formula & space group & system & theory & coherence contribution to lattice thermal conductivity in percent \\
\hline
BiPtSbO6 & P-31c & T = 300 K & ML-r2SCAN & 3.7 \\
Ca2Sn3Sb10O24 & C2/m & T = 300 K & ML-r2SCAN & 33.3 \\
KNbAs2 & P63/mmc & T = 300 K & ML-r2SCAN & 2.0 \\
PtSi23O48 & Cmmm & T = 300 K & ML-r2SCAN & 5.0 \\
Na4SnO3 & Cc & T = 300 K & ML-r2SCAN & 20.9 \\
AgGa3As2Se2 & P-4m2 & T = 300 K & ML-r2SCAN & 5.0 \\
Tl2Ni3S4 & Fmmm & T = 300 K & ML-r2SCAN & 14.2 \\
SrCo2(PO4)2 & P-1 & T = 300 K & ML-r2SCAN+U & 15.9 \\
BaVBi2O8 & P21/c & T = 300 K & ML-r2SCAN+U & 32.1 \\
BaGa2Se4 & I422 & at 300 K & ML-r2SCAN+rVV10 & 3.3 \\
Mn3Cr2Si3O12 garnet & - & T = 300 K & ML-r2SCAN+U & 33.3 \\
In2Ga4O9 & Aea2 & T = 300 K & ML-r2SCAN & 10.6 \\
K2NiH2Cl2 & P-4m2 & T = 300 K & ML-r2SCAN & 7.3 \\
In5FeCu3Si3Te16 & Cc & T = 300 K & ML-r2SCAN+rVV10 & 10.0 \\
Ca2Zr3S8 & C2/m & T = 300 K & ML-r2SCAN & 7.4 \\
CaMgGe2O6 & C2/c & at 300 K & ML-r2SCAN & 9.1 \\
Zn3Pt2O7 & Cmc21 & at 300 K & ML-r2SCAN & 3.5 \\
MgFeO2Cl & C2/m & at 300 K & ML-r2SCAN+U & 3.2 \\
SrZr4O8 & R-3m & T = 300 K & ML-r2SCAN+U & 5.9 \\
CaSi2O5 & C2/c & T = 300 K & ML-r2SCAN & 5.7 \\
RbNaMnO2 & C2/m & T = 300 K & ML-r2SCAN+U & 20.2 \\
BaMgSe2 & Pmmn & T = 300 K & ML-r2SCAN+rVV10 & 5.1 \\
MgZr2F10 & C2/c & T = 300 K & ML-r2SCAN & 31.8 \\
Si2TeW3O11 & P21/c & T = 300 K & ML-r2SCAN+U & 6.7 \\